Estimates, from a fitted model

Columns: ML-estimated Debye temperature θ_D [K]; ML-estimated enthalpy of formation ΔH_f [eV/at.]; ML-estimated melting point [kelvin]
LaNiP is 317, -1.2, 1714
OZn0.5Ga0.5 is 413, -1.9, 1742
KSrPrTe3 is 172, -1.7, 1468
Ni-Pd compound Ni7Pd3 is 376, -0.03, 1607
P2.95As0.05Ir is 470, -0.71, 1899
yttrium platinum germanide (YPt6Ge6) is 230, -0.60, 1361
calcium arsenide (Ca3As2) is 296, -1.3, 1797
Hf3B2N6 is 444, -1.5, 2134
BaP2Ru2 is 322, -1.0, 1814
Tm-Nb compound TmNb is 210, -0.01, 1813
Ba-In compound BaIn5 is 184, -0.34, 851
rhenium oxide (Re7O3) is 394, -0.48, 2382
Co-Pt compound Co3Pt is 363, -0.11, 1726
In-Bi compound InBi3 is 101, -0.05, 457
monoclinic TaMn0.01Te3Fe1.22 (space group P21/m) is 181, -0.31, 1267
TiSiOs2 is 442, -0.68, 2551
NaSnH7CO4 is 300, -0.9, 504
rubidium magnesium oxide (Rb2Mg3O4) is 433, -2.5, 1694
Te16Mo4Pd3 is 164, -0.22, 1120
potassium nickel cobalt selenide (K0.95Ni1.674Co0.186Se2) is 193, -0.63, 1130
Fe1.7Ga0.3O3 is 581, -1.8, 1688
tetragonal cadmium tin antimonide (CdSnSb2) (space group I-42d) is 196, -0.05, 679
yttrium platinum silicide (Y2Pt3Si5) is 355, -1.0, 1834
TaEr is 201, 0.05, 2084
strontium gallium aluminum germanide (SrGa0.32Al0.68Ge) is 279, -0.55, 1322
Ni21Ge2B6 is 427, -0.27, 1458
hexagonal CoO0.4925S1.4775 (space group P6/mmm) is 443, -0.68, 1230
Ta0.62Pd0.38 (space group Im-3m) is 264, -0.27, 2196
lanthanum nickel arsenide (LaNi4As12) is 351, -0.39, 1266
LaBiTe2O is 173, -1.6, 1351
Al3Ge is 381, -0.06, 809
TaSe1.75Te0.25 is 187, -0.9, 1570